Rough figures, taken from calculations and perturbed at random.

Within approximate r2SCAN, the partitioning energy (bulk Si0.5Ge0.5 minus bulk Si) for bismuth substituted for germanium or silicon at the interface of Si0.5Ge0.5 grown on Si(110) (1.19×10¹⁴ per cm²) (remark: the alloy is an ordered stand-in) comes to about -0.03 eV.
What does approximate r2SCAN give for the E(impurity in Ge) − E(impurity in Si) of In replacing Ge or Si at the interface between Ge and the Si(001) substrate (1.69×10¹⁴ per cm²)? -0.5 eV.
Going by approximate r2SCAN, the ΔE for solute transfer (bulk InP → bulk In0.5Al0.5As) for Sc replacing Al or In at the interface of In0.5Al0.5As grown on InP(001) (1.43×10¹⁴ per cm²) should be about 0.28 eV.
The entry for Tl replacing Ge or Si at the interface between Ge and the Si(110) substrate (1.59×10¹⁴ per cm²) records the approximate r2SCAN E(impurity in Ge) − E(impurity in Si) as about -0.46 eV.
Question: For Bi replacing Ge or Si at the interface between Ge and the Si(110) substrate (1.59×10¹⁴ per cm²), what is the E(impurity in Ge) − E(impurity in Si) in approximate r2SCAN? Answer: 0.1 eV.
Here the partitioning energy (bulk Si0.5Ge0.5 minus bulk Si) for bismuth substituted for germanium or silicon at the interface of Si0.5Ge0.5 grown on Si(111) (1.95×10¹⁴ per cm²) (remark: the alloy is an ordered stand-in) is given by approximate HSE06 as about 0.0 eV.
For reference, the approximate r2SCAN partitioning energy (bulk Si0.5Ge0.5 minus bulk Ge) for Ga in place of Ge or Si at the interface of Si0.5Ge0.5 on Ge(001) (1.55×10¹⁴ per cm²) (remark: the alloy is an ordered stand-in) is 0.28 eV.
Here the partitioning energy (bulk Ge minus bulk Si0.25Ge0.75) for substitutional Sb on Ge or Si sites at the Ge/Si0.25Ge0.75(001) interface (1.59×10¹⁴ per cm²) (remark: the alloy is an ordered stand-in) is given by approximate r2SCAN as about 0.10 eV.
With exchange and correlation described by approximate r2SCAN, the ΔE for solute transfer (bulk InP → bulk In0.5Al0.5As) for Bi replacing As or P at the interface of In0.5Al0.5As grown on InP(001) (1.43×10¹⁴ per cm²) is 0.09 eV.
Entry for N replacing As at the interface between In0.25Ga0.75As and the GaAs(001) substrate (1.56×10¹⁴ per cm²): approximate HSE06 ΔE for solute transfer (bulk GaAs → bulk In0.25Ga0.75As) = -0.17 eV.
For Sb replacing N at the interface between AlN and the GaN(0001) substrate (2.85×10¹⁴ per cm²), the approximate r2SCAN ΔE for solute transfer (bulk GaN → bulk AlN) is about 2.14 eV.
Result for interfacial Cl_i in Si0.5Ge0.5/Si(110) (1.19×10¹⁴ per cm²) (remark: the alloy is an ordered stand-in), approximate r2SCAN level, partitioning energy (bulk Si0.5Ge0.5 minus bulk Si): about -0.2 eV.
Going by approximate r2SCAN, the partitioning energy (bulk Si0.5Ge0.5 minus bulk Si) for Tl in place of Ge or Si at the interface of Si0.5Ge0.5 on Si(001) (1.69×10¹⁴ per cm²) (remark: the alloy is an ordered stand-in) should be about -0.34 eV.
For a system consisting of an interfacial Si impurity occupying the Al, Ga or In site in the In0.5Al0.5As-on-In0.5Ga0.5As(001) heterostructure (1.44×10¹⁴ per cm²), the approximate r2SCAN ΔE for solute transfer (bulk In0.5Ga0.5As → bulk In0.5Al0.5As) is about 0.20 eV.
Going by approximate r2SCAN, the E(impurity in Ge) − E(impurity in Si) for C replacing Ge or Si at the interface between Ge and the Si(110) substrate (1.59×10¹⁴ per cm²) should be 0.27 eV.
Evaluating the ΔE for solute transfer (bulk GaN → bulk AlN) for Fe replacing Al or Ga at the interface of AlN grown on GaN(0001) (2.85×10¹⁴ per cm²) with approximate HSE06 gives about -0.07 eV.
The E(impurity in Ge) − E(impurity in Si) that approximate HSE06 assigns to Se replacing Ge or Si at the interface between Ge and the Si(111) substrate (1.95×10¹⁴ per cm²) is 0.08 eV.
